## K4SnO4 [P-1], Na on K's site, in the growth that favours it most
ML-r²SCAN with HSE06 band edges results
remark: further charges may be stable
formation energy for EF in the middle of the band gap: -0.03 eV

## F2OSb4Sr8 [I4/mmm], H_i defect
an ML model of the study of a defect (r²SCAN+rVV10, against HSE06's band edges) results
remark: further charges may be stable
formation energy of the defect with the Fermi level at mid-gap, under growth conditions that favour it: 0.94 eV

## AsAuO4Pb [P2/c], Cu_i defect, at the chemical potential limit most favorable to the defect
ML-r²SCAN with HSE06 band edges results
remark: further charges may be stable
formation energy for EF in the middle of the band gap: 1.61 eV

## Cu2HgIn2S5 (copper mercury indium sulfide) [Cm], Cd_In defect, at the chemical potential limit most favorable to the defect
ML-r²SCAN with HSE06 band edges results
remark: further charges may be stable
formation energy for EF in the middle of the band gap: 0.19 eV

## Br2HgIK [P21/m], Fe_i defect, at the chemical potential limit most favorable to the defect
ML-r²SCAN+rVV10 with HSE06 band edges results
remark: further charges may be stable
formation energy for EF in the middle of the band gap: 1.40 eV

## AgP15 (silver phosphide) [P-1], Se_P defect, at the chemical potential limit most favorable to the defect
ML-r²SCAN+rVV10 with HSE06 band edges results
remark: further charges may be stable
formation energy for EF in the middle of the band gap: 0.66 eV

## BeHgZn2S4 (beryllium mercury zinc sulfide) [I-42m], Sb_S defect, at the chemical potential limit most favorable to the defect
ML-r²SCAN with HSE06 band edges results
remark: further charges may be stable
formation energy for EF in the middle of the band gap: 2.47 eV

## AsCu6Mg4O12Ta [C2/m], V_Mg defect, at the chemical potential limit most favorable to the defect
ML-r²SCAN with HSE06 band edges results
remark: further charges may be stable
formation energy for EF in the middle of the band gap: 1.17 eV

## C6H3ClN2O4 [P21/m], N_i defect, at the chemical potential limit most favorable to the defect
ML-r²SCAN with HSE06 band edges results
remark: further charges may be stable
formation energy for EF in the middle of the band gap: 2.93 eV

## TiS3 (titanium trisulfide) [P21/m], Cl_i defect
an ML model of the study of a defect (r²SCAN+rVV10, against HSE06's band edges) results
remark: further charges may be stable
formation energy of the defect with the Fermi level at mid-gap, under growth conditions that favour it: 2.60 eV

## Li4UO5 (lithium uranium oxide) [I4/m], Mg_Li defect, at the chemical potential limit most favorable to the defect
ML-r²SCAN with HSE06 band edges results
remark: further charges may be stable
formation energy for EF in the middle of the band gap: -0.46 eV

## BaO7Si2Zn2 [Cmcm], Li_Zn defect, at the chemical potential limit most favorable to the defect
ML-r²SCAN with HSE06 band edges results
remark: further charges may be stable
formation energy for EF in the middle of the band gap: 0.44 eV

## FeIn2Se3Te [P1], V_In defect, at the chemical potential limit most favorable to the defect
ML-r²SCAN with HSE06 band edges results
remark: further charges may be stable
formation energy for EF in the middle of the band gap: 1.26 eV

## Ca2SiO4 (dicalcium silicate) [Pnma], F_O defect, at the chemical potential limit most favorable to the defect
ML-r²SCAN with HSE06 band edges results
remark: further charges may be stable
formation energy for EF in the middle of the band gap: 0.09 eV

## monoclinic YAl3N4 [Cm], bismuth at the aluminum position
an ML model of the study of a defect (r²SCAN, against HSE06's band edges) results
remark: further charges may be stable
formation energy of the defect with the Fermi level at mid-gap, under growth conditions that favour it: 1.99 eV

## La3InO6 (lanthanum indium oxide) [R-3], La_i defect, at the chemical potential limit most favorable to the defect
ML-r²SCAN with HSE06 band edges results
remark: further charges may be stable
formation energy for EF in the middle of the band gap: 2.96 eV

## AlCd2LiMgS6Zn [P1], N_S defect
an ML model of the study of a defect (r²SCAN+rVV10, against HSE06's band edges, with one trapped carrier's self-interaction removed) results
remark: further charges may be stable
formation energy of the defect with the Fermi level at mid-gap, under growth conditions that favour it: 2.33 eV

## Al2GeO4F2 [Pnma], Mn on Al's site, in the growth that favours it most
ML-r²SCAN with HSE06 band edges results
remark: further charges may be stable
formation energy for EF in the middle of the band gap: 0.45 eV

## La2(SO4)3 (lanthanum sulfate) [C2/c], V_S defect, at the chemical potential limit most favorable to the defect
ML-r²SCAN with HSE06 band edges results
remark: further charges may be stable
formation energy for EF in the middle of the band gap: 4.46 eV

## AsSb3Te6 [Pmc21], H_i defect
an ML model of the study of a defect (r²SCAN+rVV10, against HSE06's band edges) results
remark: further charges may be stable
formation energy of the defect with the Fermi level at mid-gap, under growth conditions that favour it: 1.28 eV

## AgGaSeTe [I212121], Na_i defect
an ML model of the study of a defect (r²SCAN+rVV10, against HSE06's band edges) results
remark: further charges may be stable
formation energy of the defect with the Fermi level at mid-gap, under growth conditions that favour it: 1.11 eV

## Sc2Te3 (scandium(III) telluride) [Fddd], Sn_Te defect, at the chemical potential limit most favorable to the defect
ML-r²SCAN+rVV10 with HSE06 band edges results
remark: further charges may be stable
formation energy for EF in the middle of the band gap: 1.83 eV

## AlNbO4 (aluminum niobate) [C2/m], Gd_Al defect, at the chemical potential limit most favorable to the defect
ML-r²SCAN with HSE06 band edges results
remark: further charges may be stable
formation energy for EF in the middle of the band gap: 1.76 eV

## GaAlAs2 (gallium aluminum arsenide) [I-42d], Na_i defect, at the chemical potential limit most favorable to the defect
ML-r²SCAN+rVV10 with HSE06 band edges results
remark: further charges may be stable
formation energy for EF in the middle of the band gap: 1.60 eV